Approximate values: calculated results with some random noise added.

The table lists the approximate r2SCAN+rVV10 with HSE06 band edges ΔEv (PtTeS relative to Mo₀.₇₅W₀.₂₅Te₂) for a bilayer with W₀.₂₅Mo₀.₇₅Te₂ on top of PtTeS (remark: unreliable, as it has next to no gap; this method failed a lab check: barrier for holes) as about -1.22 eV.
With the approximate r2SCAN+rVV10 with HSE06 band edges functional, the ΔEv (PtTe₂ relative to In₂Se₃-oct) for a bilayer with In2Se3-oct on top of platinum ditelluride (remark: unreliable, as it has next to no gap; this method failed a lab check: barrier for holes) works out to 1.67 eV.
The approximate r2SCAN+rVV10 with HSE06 band edges number for the ΔEv (HfNCl relative to BiOI) of BiOI on HfNCl (remark: this method failed a lab check: barrier for holes) is about -0.96 eV.
Applied to HfS2 on PdSe2 (remark: this method failed a lab check: barrier for holes), approximate r2SCAN+rVV10 with HSE06 band edges gives the ΔEv (PdSe₂ relative to HfS₂) as 0.7 eV.
The table lists the approximate r2SCAN+rVV10 with HSE06 band edges ΔEv (BiClTe relative to MoSeTe) for a bilayer with MoSeTe on top of BiClTe (remark: this method failed a lab check: barrier for holes) as -1.2 eV.
Q: What is the approximate r2SCAN+rVV10 with HSE06 band edges ΔEv (ZrNBr relative to GaSe) for GaSe on ZrNBr (remark: this method failed a lab check: barrier for holes)? A: about -0.69 eV.
Property: ΔEv (PtS₂ relative to WTe₂); system: a bilayer with tungsten ditelluride on top of platinum disulfide (remark: this method failed a lab check: barrier for holes); approximate r2SCAN+rVV10 with HSE06 band edges value: about -2.09 eV.
Next is a bilayer with PtTeSe on top of WSSe (remark: this method failed a lab check: barrier for holes), where approximate r2SCAN+rVV10 with HSE06 band edges puts the ΔEv (WSSe relative to PtTeSe) at 0.43 eV.
In approximate r2SCAN+rVV10 with HSE06 band edges, the ΔEv (In₂Se₃-oct relative to ZrNBr) associated with a bilayer with zirconium nitride bromide on top of In2Se3-oct (remark: this method failed a lab check: barrier for holes) is 0.16 eV.
Density functional theory with approximate r2SCAN+rVV10 with HSE06 band edges puts the ΔEv (Bi₂Te₃ relative to ZrNBr) for a bilayer with zirconium nitride bromide on top of bismuth telluride (remark: this method failed a lab check: barrier for holes) at 1.5 eV.
For a bilayer with WSeTe on top of molybdenum ditelluride (remark: this method failed a lab check: barrier for holes), the ΔEv (MoTe₂ relative to WSeTe) expected from approximate r2SCAN+rVV10 with HSE06 band edges is -0.20 eV.
This section concerns a bilayer with PtSeS on top of tin monosulfide (remark: this method failed a lab check: barrier for holes), whose ΔEv (SnS relative to PtSeS) in approximate r2SCAN+rVV10 with HSE06 band edges is 1.46 eV.
We consider a bilayer with hafnium diselenide on top of zirconium disulfide (remark: this method failed a lab check: barrier for holes), for which the approximate r2SCAN+rVV10 with HSE06 band edges ΔEv (ZrS₂ relative to HfSe₂) is -1.41 eV.
Within the approximate r2SCAN+rVV10 with HSE06 band edges approximation, the ΔEv (Mo₀.₇₅W₀.₂₅Se₂ relative to PtTeS) for a bilayer with PtTeS on top of W₀.₂₅Mo₀.₇₅Se₂ (remark: this method failed a lab check: barrier for holes) takes the value about 0.98 eV.
Modelling a bilayer with PbFI on top of germanium monohydride (remark: this method failed a lab check: barrier for holes) with approximate r2SCAN+rVV10 with HSE06 band edges, one finds that the ΔEv (GeH relative to PbFI) is 1.36 eV.
For a bilayer with antimony telluride on top of WSi₂N₄ (remark: this method failed a lab check: barrier for holes), approximate r2SCAN+rVV10 with HSE06 band edges gives the ΔEv (WSi₂N₄ relative to Sb₂Te₃) as -0.69 eV.
Within the approximate r2SCAN+rVV10 with HSE06 band edges approximation, the ΔEv (ZrSeS relative to Mo₀.₅W₀.₅Te₂) for Mo0.5W0.5Te2 on ZrSeS (remark: unreliable, as it has next to no gap; this method failed a lab check: barrier for holes) takes the value -0.87 eV.
